TiSi on N-terminated diamond(001) was studied in ML-r2SCAN with HSE06 band edges (remark: this method failed a lab check), where its n-type Schottky barrier height equals 3.3 eV.

Within ML-r2SCAN with HSE06 band edges, the c-BN(001)/HfSi interface (remark: this method failed a lab check) is found to have an n-type Schottky barrier height of 3.3 eV.

Within ML-r2SCAN with HSE06 band edges, Rh2Sn on InAlAs2(110) (remark: this method failed a lab check) is found to have an n-type Schottky barrier height of 0.6 eV.

the GaSb(110)/PdGa$_{5}$ interface was studied in ML-r2SCAN with HSE06 band edges (remark: this method failed a lab check), where its n-type Schottky barrier height equals 0.5 eV.

Within ML-r2SCAN with HSE06 band edges, HfSn on GaN(0001) (remark: this method failed a lab check) is found to have an n-type Schottky barrier height of 0.4 eV.

InBi on ZnSe(001) was studied in ML-r2SCAN with HSE06 band edges (remark: this method failed a lab check), where its n-type Schottky barrier height equals 1.1 eV.

Within ML-r2SCAN with HSE06 band edges, the H-terminated diamond(100)/TiPt$_{3}$ interface (remark: this method failed a lab check) is found to have an n-type Schottky barrier height of 4.9 eV.

VSn2 on diamond(001) was studied in ML-r2SCAN with HSE06 band edges (remark: this method failed a lab check), where its n-type Schottky barrier height equals 4.2 eV.

Pt3Pb on AlGaSb2(110) was studied in ML-r2SCAN with HSE06 band edges (remark: this method failed a lab check), where its n-type Schottky barrier height equals 0.5 eV.

the CdSe(0001)/FeGe interface was studied in ML-r2SCAN with HSE06 band edges (remark: this method failed a lab check), where its n-type Schottky barrier height equals -0.1 eV.

Within ML-r2SCAN with HSE06 band edges, Sc3RuC4 on c-BN(110) (remark: this method failed a lab check) is found to have an n-type Schottky barrier height of 2.9 eV.

Within ML-r2SCAN with HSE06 band edges, the H-terminated diamond(100)/PtIn$_{2}$ interface (remark: this method failed a lab check) is found to have an n-type Schottky barrier height of 4.9 eV.